Task: estimate the ML-r2SCAN+rVV10 result for ordered Cd0.8Zn0.2Se in R3m.
Answer: average LTC at 300 K excluding isotope scattering, from r2SCAN Boltzmann transport calculations 4.1 W m-1 K-1

Task: estimate the ML-r2SCAN+rVV10 result for monolayer PtTe2 on Nb2CS2.
Answer: unrelaxed separation energy per unit area 0.36 J/m²

Q: What does ML-HSE06 + spin-orbit coupling give for GaAs0.5625P0.3125Sb0.125/GaAs on Ge(110) (remark: this method failed a lab check)?
A: The ΔEc (GaAs relative to GaAs0.5625P0.3125Sb0.125) is -0.12 eV.

Task: estimate the ML-DFT-r2SCAN result for LaNbSe4 in P2/c.
Answer: electronic dielectric permittivity εel (r2SCAN meta-GGA) 11.8

Task: estimate the ML-r2SCAN+rVV10 result for face-centered cubic Al(111) covered by orthorhombic Hf3AlN(010) (remark: this method failed a lab check).
Answer: ideal work of separation 3.63 J/m²

Q: What does ML-r2SCAN+rVV10 give for Sc(0001) bonded to Ti-terminated PbTiO3(100) (tetragonal perovskite structure) (remark: this method failed a lab check)?
A: The ideal work of separation is 3.19 J/m².

Q: What does ML-DFT-r2SCAN give for hydrogen in copper at 900 K?
A: The grain boundary segregation free energy is -0.19 eV.

Q: What does ML-DFT-HSE06 give for SrB2Ir2RuO9 in R-3c?
A: The predicted bandgap is 2.34 eV.

Task: estimate the ML-r2SCAN+rVV10 result for In(101) on ZrSi(210) (FeB structure) (remark: this method failed a lab check).
Answer: ideal work of separation 1.63 J/m²

Q: What does ML-r2SCAN+rVV10 give for FrInSe2 in I4/mcm (temperature: 300)?
A: The average LTC at 300 K excluding isotope scattering, from r2SCAN Boltzmann transport calculations is 1.54 W m-1 K-1.

Task: estimate the ML-r2SCAN+rVV10 result for ScIn11N12 (010) in Cmc21.
Answer: E_vac − E_VBM 5.32 eV

Q: What does ML-HSE06 + spin-orbit coupling give for the Ge/Al0.625Ga0.375As0.4375Sb0.5625 interface on In0.625Al0.375As(001) (remark: this method failed a lab check)?
A: The ΔEv (Ge relative to Al0.625Ga0.375As0.4375Sb0.5625) is 0.60 eV.

Q: What does ML-r2SCAN+rVV10 with HSE06 band edges give for cubic PbS(100) contacted by tetragonal PaAs2(101) (remark: this method failed a lab check)?
A: The n-SBH is -0.05 eV.

Task: estimate the ML-HSE06 + spin-orbit coupling result for the Ga0.375In0.625As/Hg0.1875Zn0.6875Mg0.125Se interface on InP(001) (remark: this method failed a lab check).
Answer: ΔEv (In0.625Ga0.375As relative to Hg0.1875Zn0.6875Mg0.125Se) 0.72 eV

Task: estimate the ML-DFT-r2SCAN result for the (110) surface of CoNi3Ga4 in Im-3m.
Answer: WF 4.85 eV

Task: estimate the ML-r2SCAN+rVV10 result for the TiN(110)/monolayer GaS junction.
Answer: unrelaxed separation energy per unit area 1.87 J/m²